Estimates, from a fitted model

# ML-estimated bandgap [electron-volts]
Te2AgInO6: 3.43
Sc4InSbO9 [P4_32_12]: 4.06
Hg5TbInSe8: 1.18
La1.8Y0.2O3: 5.38
AgNbB2O6 [Pc]: 3.17
YbCd4MgLuSe8: 1.88
Hg0.95Mn0.05O: 2.13
Rb0.9K0.1HgSbSe3: 1.69
PtSO4: 2.83
Cs2La6S3O7: 4.00
WSe0.8Te1.2: 0.88
AgH2C2O0.2S1.8N2Cl: 3.40
Na2Mn(PSe3)2: 2.08
In0.06Ga1.94S3: 3.03
BeRuO3: 0.54
Bi3P0.01Se2N0.99O11: 3.61
ZnWO3: 1.38
MgB2Se4: 2.85
Ge0.7Si0.3O2: 5.87
Mg0.7Cd0.3SnP2: 1.73
Nd2Mn2Te4H2O17 [C2/c]: 2.80
FeInSe2: 0.95
Rb2Hg3S4: 2.64
PbPd3S4: 0.77
AgCuHgGeS3.95Se0.05: 1.41
Ti0.15Hf0.85NaS2: 1.00
Li2MgH4: 5.01
La2Cl0.9F0.1CN3: 3.32
Sb0.25In0.75O: 1.02
Rb2ZnGeS4: 3.41
NiCuSF: 1.65
Zr0.92Hf0.08W2O8: 4.04